Surrogate-model predictions

ScPtSb(100) [F-43m] covered by Hf2Si(001) [I4/mcm]; ML-estimated r²SCAN+rVV10 (remark: this method failed a lab check: work of separation); work of separation per unit area: 2.92 J m⁻²
Zr3Al3C5(0001) [P6_3/mmc] covered by MoGe2(100) [Pnma]; ML-estimated r²SCAN+rVV10; work of separation per unit area: 2.44 J m⁻²
CaI2(0001) [P-3m1] covered by PtSi(011) [Pnma]; ML-estimated r²SCAN+rVV10 (remark: this method failed a lab check: work of separation); work of separation per unit area: 0.27 J m⁻²
BaMg2Bi2(0001) [P-3m1] covered by MnBi(10-10) [P6_3/mmc]; ML-estimated r²SCAN+rVV10 (remark: this method failed a lab check: work of separation); work of separation per unit area: 0.64 J m⁻²
Pt2Ge3(201) [Pnma] covered by Ti3AlN(110) [Pm-3m]; ML-estimated r²SCAN+rVV10; work of separation per unit area: 4.2 J m⁻²
Pd(110) [Fm-3m] covered by HfH2(112) [I4/mmm]; ML-estimated r²SCAN+rVV10; work of separation per unit area: 4.08 J m⁻²
P63/mmc Ta2GaC(0001) on Cmcm CaAg(010); ML-estimated r²SCAN+rVV10; work of separation per unit area: 2.24 J m⁻²
R-3m NaHoS2(10-14) on I-42d CuInSe2(110); ML-estimated r²SCAN+rVV10; work of separation per unit area: 0.56 J m⁻²